Surrogate-model predictions

crystal	symmetry	system	functional	remark	result
gallium nitride (GaN)	-	pair made of gallium-site strontium and interstitial gallium	ML-predicted HSE06 hybrid DFT	shallow levels aren't counted	ε(+2/0) − Ev 2.92 eV
HfO2	Pca21	Ca on Hf's site next to Ca on Hf's site	estimated HSE06 hybrid DFT	-	binding energy Eb (Fermi level at the host's own trapped hole's level, > 0 is attractive) 0.92 eV
hexagonal lanthanum oxide	-	pair made of lanthanum-site sodium and lanthanum-site zinc	ML-HSE06 hybrid DFT	-	binding energy Eb (Na_La (q = -2) + Zn_La (q = -3) ⇌ (Na_La-Zn_La) (q = -5), > 0 is attractive) -0.47 eV
monoclinic zirconia	P21/c	pair made of zirconium-site carbon and zirconium-site rhenium	ML-predicted HSE06 hybrid DFT	shallow levels aren't counted	ε(+2/+1) − Ev 2.94 eV
low quartz (silica)	-	pair made of silicon-site tin and potassium in an interstitial position	ML-predicted HSE06 hybrid DFT	shallow levels aren't counted	ε(+1/-1) − Ev 4.98 eV
3C-silicon carbide	F-43m	pair made of a carbon antisite on the silicon site and silicon-site lanthanum	estimated HSE06 hybrid DFT	shallow levels aren't counted	ε(+1/0) − Ev 0.46 eV
MgO	Fm-3m	interstitial N next to interstitial Ni	estimated HSE06 hybrid DFT	shallow levels aren't counted	ε(+2/+1) − Ev 1.9 eV
alumina (Al2O3)	C2/m	Se_i diffusion, θ-phase, 2- charge state	surrogate HSE06 hybrid DFT	-	migration barrier 1.26 eV
beryllium oxide (BeO)	P63mc	beryllium-vacancy-assisted migration of beryllium-site strontium, wurtzite, 2- charge state	surrogate HSE06 hybrid DFT	-	migration barrier 2.48 eV
germanium (Ge)	-	pair made of chlorine in an interstitial position and chlorine in an interstitial position	ML-estimated HSE06 hybrid DFT	-	binding energy Eb (neutral pair from neutral constituents, > 0 is attractive) 1.04 eV
HfSiO4	I41/amd	Be on Si's site next to Lu on Hf's site	ML-predicted HSE06 hybrid DFT	-	binding energy Eb (Fermi energy at mid-gap, > 0 is attractive) -0.74 eV
bixbyite indium oxide	Ia-3	pair made of oxygen-site arsenic and indium-site boron	ML-estimated HSE06 hybrid DFT	shallow levels aren't counted	ε(+3/+1) − Ev 1.87 eV